Surrogate-model predictions

Task: estimate the ML-estimated r2SCAN+rVV10 result for a tetragonal CrO2(101)/tetragonal TiH2(101) stack.
Answer: ideal work of separation 2.74 J/m2

Task: estimate the ML-estimated r2SCAN+rVV10 result for a bcc W(100)/orthorhombic CoB(110) stack.
Answer: ideal work of separation 5.7 J/m2

Q: What does ML-estimated r2SCAN+rVV10 give for a B27-TiB(001)/trigonal Co2AlSi2(11-20) stack?
A: The ideal work of separation is 3.61 J/m2.

Task: estimate the ML-estimated r2SCAN+rVV10 result for Pm-3m SrHg(110) on Cmce CoGe2(111).
Answer: ideal work of separation 1.83 J/m2

Q: What does ML-estimated r2SCAN+rVV10 give for a cubic Cu3NbS4(110)/orthorhombic LaScO3(100) stack?
A: The ideal work of separation is 0.9 J/m2.

Task: estimate the ML-estimated r2SCAN+rVV10 result for a hexagonal Hf5Ge3(0001)/orthorhombic KNbO3(100) stack (remark: this method failed a lab check: work of separation).
Answer: ideal work of separation 1.07 J/m2

Task: estimate the ML-estimated r2SCAN+rVV10 result for a L12 ThRh3(100)/bcc Na(100) stack.
Answer: ideal work of separation 1.89 J/m2

Task: estimate the ML-estimated r2SCAN+rVV10 result for a L12 NbRh3(100)/cubic CoSi2(110) stack.
Answer: ideal work of separation 4.53 J/m2

Q: What does ML-estimated r2SCAN+rVV10 give for Im-3m Cs(100) on Pm-3m RuAl(110)?
A: The ideal work of separation is 1.17 J/m2.

Q: What does ML-estimated r2SCAN+rVV10 give for a CsCl-type NdCd(100)/tetragonal YSi2(001) stack?
A: The ideal work of separation is 2.77 J/m2.

Task: estimate the ML-estimated r2SCAN+rVV10 result for a CsCl-type TbZn(100)/orthorhombic Ir2Si(010) stack.
Answer: ideal work of separation 4.33 J/m2

Task: estimate the ML-estimated r2SCAN+rVV10 result for I4/mcm W2B(101) on Fm-3m LiBr(100) (remark: this method failed a lab check: work of separation).
Answer: ideal work of separation 0.57 J/m2

Task: estimate the ML-estimated r2SCAN+rVV10 result for Pnma Ni2Si(100) on Fd-3m Bi2Ru2O7(100).
Answer: ideal work of separation 2.24 J/m2

Q: What does ML-estimated r2SCAN+rVV10 give for a trigonal Ni2In3(10-10)/hexagonal PtSb(10-10) stack?
A: The ideal work of separation is 2.46 J/m2.

Task: estimate the ML-estimated r2SCAN+rVV10 result for a cubic GaP(100)/monoclinic BiO2(100) stack.
Answer: ideal work of separation 3.95 J/m2

Q: What does ML-estimated r2SCAN+rVV10 give for a rock-salt GdSb(100)/cubic Mo3Ga(100) stack?
A: The ideal work of separation is 2.8 J/m2.

Task: estimate the ML-estimated r2SCAN+rVV10 result for a bcc Mo(110)/C15 ZrW2(100) stack.
Answer: ideal work of separation 5.36 J/m2

Task: estimate the ML-estimated r2SCAN+rVV10 result for a CuAu(101)/TiO2(101) (rutile type) stack (remark: this method failed a lab check: a work of adhesion's change between two substrates).
Answer: ideal work of separation 0.81 J/m2

Q: What does ML-estimated r2SCAN+rVV10 give for a Cr(110)/Si-terminated 312 MAX-structured Ti3SiC2(0001) stack (remark: this method has passed no lab check, and failed one on pairs that react)?
A: The ideal work of separation is 4.47 J/m2.

Task: estimate the ML-estimated r2SCAN+rVV10 result for an orthorhombic Cu2GeTe3(010)/cubic ErSb(100) stack.
Answer: ideal work of separation 0.67 J/m2

Q: What does ML-estimated r2SCAN+rVV10 give for an orthorhombic LaAsTe(101)/cubic C(111) stack?
A: The ideal work of separation is 1.68 J/m2.

Q: What does ML-estimated r2SCAN+rVV10 give for a C15 LuIr2(100)/cubic Ca(100) stack?
A: The ideal work of separation is 2.78 J/m2.

Task: estimate the ML-estimated r2SCAN+rVV10 result for P6422 TaSi2(0001) on P4/mmm TiAl(001).
Answer: ideal work of separation 4.93 J/m2

Q: What does ML-estimated r2SCAN+rVV10 give for a monoclinic Ta2Te3(20-1)/tetragonal SrMoO4(101) stack (remark: this method failed a lab check: work of separation)?
A: The ideal work of separation is 0.33 J/m2.